Output of a DFT surrogate

Calculations on Al3NiPt4 (Pmma) with ML-r2SCAN yield an energy of cohesion of 5.64 eV atom⁻¹.